# A fitted model's guesses for known or invented materials (not calculations)

With ML-HSE06 + SOC, we obtain for the junction between InAlAs (6.25% In) and InGaP (93.75% In), (001) orientation, at the in-plane lattice constant of InP (remark: this method failed a lab check) a hole barrier from the first layer into the second of 0.1 eV.
Calculations on a-SiC:H (66 at.% Si, 15 at.% C and 19 at.% H, mass density 2.738 g cm⁻³) with ML-r2SCAN+rVV10 (remark: a learned potential made the glass) yield a formation energy of 0.2 eV/atom.
With ML-r2SCAN, we obtain for orthorhombic KBaSbO4 (Pnma, no. 62) an electron effective mass of 0.5 m_e.
Calculations on monoclinic Al12Fe9CuAg2 (Cm, no. 8) with ML-r2SCAN yield a plasma frequency of 2.4 eV.